A fitted model's guesses for real and hypothetical materials (not first-principles results)

According to ML-DFT-r2SCAN, Pd9TaSc2 (P4/mmm) has a reflectance (λ = 450 nm) of 61.2 %.

At the ML-DFT-r2SCAN level, Cu2PdSc3 (P-3m1) shows a reflectance (λ = 450 nm) of 26.1 %.

At the ML-DFT-r2SCAN level, Yb8Zr3Ag2 (Cmmm) shows a reflectance (λ = 450 nm) of 59.2 %.

At the ML-DFT-r2SCAN level, Al2Ti6N (P-3m1) shows a reflectance (λ = 450 nm) of 50.8 %.

At the ML-DFT-r2SCAN level, NiY3TeS (P1) shows a reflectance (λ = 450 nm) of 32.6 %.

According to ML-DFT-r2SCAN, BiPt2Eu5 (P4/m) has a reflectance (λ = 450 nm) of 40.0 %.

At the ML-DFT-r2SCAN level, WMo3Cr4 (Pmmm) shows a reflectance (λ = 450 nm) of 60.4 %.

According to ML-DFT-r2SCAN, AlTiZr2Hf2O4 (Cm) has a reflectance (λ = 450 nm) of 47.8 %.

According to ML-r²SCAN+rVV10, Mn5LiTe6 (P-31m) has a reflectance (λ = 450 nm) of 39.3 %.

At the ML-DFT-r2SCAN level, Co2Y2Si (C2/c) shows a reflectance (λ = 450 nm) of 50.8 %.

According to ML-DFT-r2SCAN, Rh2ScSi3 (I4/mmm) has a reflectance (λ = 450 nm) of 46.8 %.

At the ML-DFT-r2SCAN level, Pt9PdCu2Ga4V2Ca (I4/mmm) shows a reflectance (λ = 450 nm) of 55.3 %.

According to ML-DFT-r2SCAN, FePd7 (Fm-3m) has a reflectance (λ = 450 nm) of 65.5 %.

According to ML-DFT-r2SCAN, Ga4Ir2ScY (Amm2) has a reflectance (λ = 450 nm) of 46.9 %.

According to ML-DFT-r2SCAN, Ta2TiIr (P4/mmm) has a reflectance (λ = 450 nm) of 55.4 %.

According to ML-DFT-r2SCAN, Zn2LiSb2 (P-3m1) has a reflectance (λ = 450 nm) of 41.6 %.